Approximate values from a learned model for real and hypothetical materials

A pair of In_Si and Si_In antisite defects in SiIn<sub>2</sub> (space group Fddd) (charge: 0) was studied in ML-r2SCAN meta-GGA, where its formation energy of a pair of neighbouring anti-site defects equals 0.6 eV.
Within ML-r2SCAN meta-GGA, a pair of Nb_O and O_Nb antisite defects in Nb<sub>15</sub>O<sub>37</sub> (space group Fmmm) (charge: 0) is found to have a formation energy of a pair of neighbouring anti-site defects of 7.9 eV.
Within ML-r2SCAN+U, Ra and Y on each other's sites in tetragonal Ra₂YFe₃O₈ (space group P4/mmm) (charge: 0) is found to have a formation energy of a pair of neighbouring anti-site defects of 1.7 eV.
Within ML-r2SCAN meta-GGA, a pair of Zr_Si and Si_Zr antisite defects in Zr<sub>3</sub>SiO<sub>8</sub> (space group I-42m) (charge: 0) is found to have a formation energy of a pair of neighbouring anti-site defects of 1.7 eV.